{"formula": "N2OTa2", "sg": "P2/m, no. 10", "xc": "ML-r²SCAN", "estimated energy gap [eV]": 0.0}
{"formula": "La2TiO4", "sg": "P2", "xc": "ML-r2SCANh", "static relative permittivity": 26}
{"formula": "amorphous Si7Se93", "xc": "ML-r2SCAN with HSE06's shift", "remark": "a learned potential made the glass; this method failed a lab check", "estimated Tauc band gap [eV]": 1.5}
{"formula": "InAs/In0.25Al0.25Ga0.5Sb on InP(001)", "xc": "ML-HSE06 + SOC", "remark": "this method failed a lab check", "conduction band offset of In0.25Al0.25Ga0.5Sb with respect to InAs [eV]": 1.0}